None of the values below was calculated or measured; each is a machine-learned estimate of what the named method would yield. Some random noise has been added.

The ML-estimated HSE06 data give the Eb (neutral defects, energy released on pairing) for a complex of a calcium substitutional on germanium and vanadium in an interstitial position in zinc-blende Si₀.₅Ge₀.₅ (ordered mixed crystal) as 2.4 eV.
Modelling the N$_{As}$–Cu$_{i}$ center in zinc-blende aluminum arsenide with ML-estimated HSE06, one finds that the binding energy for neutral defects (> 0 is attractive) is about 0.40 eV.
For molybdenum(110) on niobium monoboride (111) with 8.7 F atoms per square nanometre between them (remark: this method has passed no lab check, and failed one on pairs that react), the film-substrate work of separation (including relaxation, with the impurity remaining on the surface where it is more stable) at the ML-estimated r2SCAN+rVV10 level of theory is 1.5 J/m^2.
Applied to substitutional Bi on the Si site sitting between the Al0.9Mg0.1O1.45 film and the SiGe(001) surface (remark: an idealized interface; a learned potential made the glass), ML-estimated r2SCAN gives the segregation energy (best interface site versus semiconductor bulk, negative values favour pile-up) as -0.5 eV.
The table lists the ML-estimated r2SCAN segregation energy per dopant atom for the platinum digermanide/silicon(110) heterointerface hosting the Cl interstitial (remark: an idealized interface) as -4.4 eV.
The binding energy (positive if they attract) (between neutral defects) obtained with ML-estimated HSE06 for a Mg–Ge defect pair (MgSi–GeSi) in diamond cubic Si is 0.2 eV.
Next is a substitutional B atom located at the silicon(110)/Ti2Pd boundary (remark: an idealized interface), where ML-estimated r2SCAN puts the bulk-to-interface transfer energy (dopant energy at the best interface site minus that in the semiconductor) at -1.0 eV.
We report the ML-estimated HSE06 binding energy E$_{b}$ (isolated defects minus complex) for neutral pair from neutral constituents for an Al interstitial neighboring a Cu interstitial in anatase titanium(IV) oxide as about 0.0 eV.
Next is an overlayer of scandium(0001) on TiSi-ended pentatitanium trisilicide (0001) with O at a coverage of 1.12 ML at the buried interface (remark: this method has passed no lab check, and failed one on pairs that react), where ML-estimated r2SCAN+rVV10 puts the relaxed adhesion energy (work per area to split the interface, minimized over which surface keeps the impurity) at 2.0 J/m^2.
Entry for the Pd_{Ge}-Co_{i} associate in Ge: ML-estimated HSE06 binding energy Eb (positive means attraction) for neutral defects = 1.3 eV.
For the total neutral-cluster binding energy for the vacancy-centred BeZn2V cluster in silicon-I, the ML-estimated HSE06 value is 4.9 eV.
Based on ML-estimated HSE06, the binding energy (positive if they attract) (between neutral defects) for the Sr_Ge-Zn_i complex in α-quartz GeO2 is estimated at 6.4 eV.
We report the ML-estimated HSE06 binding energy (positive if they attract) (between neutral defects) for the Cuᵢ-Al_Sn associate in tetragonal tin monoxide as about 0.2 eV.
